Wherever a method is named below, the value is a machine-learned estimate of what it would give, not a calculation or measurement. Some random noise has been added.

Within the ML-predicted r2SCAN approximation, the work of separation (relaxed separated slabs minus the joined interface, per unit area, with the impurity on its preferred side) for Cr(110) on sinoite-type Si2N2O(110) with 4.6 atoms of N per square nanometre where the two meet (remark: not checked against measurements) takes the value about 1.56 J/m².
In the ML-predicted HSE06 description of the complex formed when an interstitial O atom joins a cluster of four P substituted next to a vacancy in silicon, the capture energy (drop in energy on adding one neutral interstitial to the neutral cluster) is 0.31 eV.
The ML-predicted r2SCAN+rVV10 result for the film-substrate work of separation (including relaxation, with the impurity remaining on the surface where it is more stable) of an overlayer of Nb(110) on scheelite-type LiYF4(101) with H at 3.3 atoms per nm² at the buried interface (remark: this method failed a lab check: a work of adhesion's change between two substrates) is 0.7 J/m².
In the case of a vacancy with one Mg and one Sb on neighbouring lattice sites in Ge (remark: all defects neutral), the cumulative binding energy from ML-predicted HSE06 is 3.39 eV.
The table lists the ML-predicted r2SCAN+rVV10 relaxed film-substrate work of separation for CoAl(110) in contact with ZrO2(-111) (baddeleyite structure) across an interface containing 10.5 atoms/nm² of O (remark: this method failed a lab check: a work of adhesion's change between two substrates) as about 1.13 J/m2.
This section concerns rutile GeO2 containing Si occupying one O site and interstitial N as nearest neighbours, whose neutral-pair binding energy in ML-predicted HSE06 is about 6.32 eV.
The neutral complex binding energy that ML-predicted HSE06 assigns to Si (Fd-3m) containing substitutional Al on the Si site and the Cl_i defect as nearest neighbours is about 0.8 eV.
The complex binding energy (sum of the two neutral formation energies minus that of the neutral pair) obtained with ML-predicted HSE06 for a pair of adjacent defects in θ-Al2O3 comprising the Sc_Al substitutional defect and Ru occupying one Al site is about 0.8 eV.
Going by ML-predicted r2SCAN, the relaxed work of adhesion for the Ir(111)-on-polar orthorhombic hafnia-type HfO2(110) interface carrying Cl at a coverage of 0.82 ML (remark: not checked against measurements) should be 0.7 J/m2.
The ML-predicted HSE06 functional places the pair binding energy (energy of the isolated neutral defects minus that of the neutral pair) for Nb at an interstitial site directly beside Zn substituting for Si in Si at 2.6 eV.
Our ML-predicted r2SCAN+rVV10 estimate of the relaxed separation energy per unit area for the Li(110)/B-ended aluminium diboride-type TiB2(0001) stack with S impurities at 1.0e15 cm⁻² between the layers (remark: this method has passed no lab check, and failed one on pairs that react) is about 1.4 J/m².
The entry for zircon, ZrSiO4 with Ti occupying one Si site sitting right next to one Pt atom in an interstitial position records the ML-predicted HSE06 pair binding energy (neutral charge states, negative if unbound) as 1.28 eV.
Checked the ML-predicted r2SCAN relaxed separation work for Ba(110) deposited over S at an areal density of 2.9 nm^-2 on Sc2O3(110) (bixbyite structure) (remark: not checked against measurements) and got 0.9 J/m².
ML-predicted HSE06 | GeO2 (P42/mnm) containing the Pt interstitial and an extra Fe atom between lattice sites as nearest neighbours | binding energy (separated minus paired, all defects neutral) | 0.6 eV
